Output of a DFT surrogate for materials that may not exist (not simulated directly).

We ran ML-DFT-r2SCAN on hexagonal AlAu₆CuPt₃ [#187] and found that its bulk modulus divided by modulus of rigidity is 5.20.
We ran ML-DFT-r2SCAN on orthorhombic In₂Sr₃Ti [#65] and found that its bulk modulus divided by modulus of rigidity is 1.70.
We ran ML-r2SCAN+U on triclinic CuF₆Nb [#2] and found that its bulk modulus divided by modulus of rigidity is 1.39.
We ran ML-DFT-r2SCAN on hexagonal Au₂RhY₆ [#189] and found that its bulk modulus divided by modulus of rigidity is 4.25.
We ran ML-DFT-r2SCAN on La9Mg2Fe3N8 [Cm] and found that its bulk modulus divided by modulus of rigidity is 1.86.
When monoclinic In₁₀O₂₀Pb₃Si [#8] is calculated with ML-DFT-r2SCAN, the bulk modulus divided by modulus of rigidity is 2.76.
When TiGeN2 [Pca21] is calculated with ML-DFT-r2SCAN, the bulk modulus divided by modulus of rigidity is 1.63.
When tetragonal Bi₃Ce₂In₅Mg₃Pd₄ [#139] is calculated with ML-DFT-r2SCAN, the bulk modulus divided by modulus of rigidity is 2.13.
We ran ML-DFT-r2SCAN on orthorhombic P₂PdTa [#62] and found that its bulk modulus divided by modulus of rigidity is 2.05.
We ran ML-DFT-r2SCAN on trigonal Hf₂N₄Sc₃ [#164] and found that its bulk modulus divided by modulus of rigidity is 1.73.
We ran ML-DFT-r2SCAN on Zr3In [Pm-3n] and found that its bulk modulus divided by modulus of rigidity is 1.83.
When tetragonal InSe₂Ta₇ [#119] is calculated with ML-DFT-r2SCAN, the bulk modulus divided by modulus of rigidity is 2.21.
We ran ML-DFT-r2SCAN on tetragonal IrMg₂Sb₂Sc₂ [#139] and found that its bulk modulus divided by modulus of rigidity is 1.92.
When BaTaCdN3 [I4/mmm] is calculated with ML-DFT-r2SCAN, the bulk modulus divided by modulus of rigidity is 2.26.
We ran ML-DFT-r2SCAN on ScCd3As3PSe4 [P213] and found that its bulk modulus divided by modulus of rigidity is 2.89.
When hexagonal Ag₃Ca₃Ge₂Si [#189] is calculated with ML-DFT-r2SCAN, the bulk modulus divided by modulus of rigidity is 1.66.
We ran ML-DFT-r2SCAN on triclinic AlCu₂InSeTe₃ [#1] and found that its bulk modulus divided by modulus of rigidity is 2.25.
We ran ML-DFT-r2SCAN on La6CoIr2 [P21/c] and found that its bulk modulus divided by modulus of rigidity is 2.84.
We ran ML-DFT-r2SCAN on hexagonal CuPrSn [#186] and found that its bulk modulus divided by modulus of rigidity is 1.59.
We ran ML-DFT-r2SCAN on orthorhombic Ga₂In₃Sr [#71] and found that its bulk modulus divided by modulus of rigidity is 2.89.
We ran ML-DFT-r2SCAN on CaAg2HfS4 [I-42m] and found that its bulk modulus divided by modulus of rigidity is 6.40.
When rhombohedral CdMgS₂ [#160] is calculated with ML-r2SCAN+rVV10, the bulk modulus divided by modulus of rigidity is 3.28.
We ran ML-DFT-r2SCAN on monoclinic BiO₆Pb₂Pd [#12] and found that its bulk modulus divided by modulus of rigidity is 3.75.
We ran ML-DFT-r2SCAN on Tl8W3O13 [P2] and found that its bulk modulus divided by modulus of rigidity is 2.28.
We ran ML-DFT-r2SCAN on tetragonal AlGaPt₂ [#139] and found that its bulk modulus divided by modulus of rigidity is 2.90.
When triclinic C₂GaHf₄S [#1] is calculated with ML-DFT-r2SCAN, the bulk modulus divided by modulus of rigidity is 1.39.
We ran ML-DFT-r2SCAN on tetragonal CuMnZr₄ [#97] and found that its bulk modulus divided by modulus of rigidity is 4.14.
We ran ML-r2SCAN+rVV10 on rhombohedral Co₂CuLa₆ [#155] and found that its bulk modulus divided by modulus of rigidity is 3.75.
When tetragonal CaCuOTe [#129] is calculated with ML-r2SCAN+rVV10, the bulk modulus divided by modulus of rigidity is 2.49.
We ran ML-DFT-r2SCAN on tetragonal LaPt₅Sb [#123] and found that its bulk modulus divided by modulus of rigidity is 3.99.
When Sr2AgZn7 [P4mm] is calculated with ML-DFT-r2SCAN, the bulk modulus divided by modulus of rigidity is 3.33.
When LaGa [Pm-3m] is calculated with ML-DFT-r2SCAN, the bulk modulus divided by modulus of rigidity is 2.00.